# Machine-learning estimates (not simulated directly)

When LiRhF4 [P21/c] is calculated with ML-DFT-HSE06, the electronic dielectric constant is 2.80.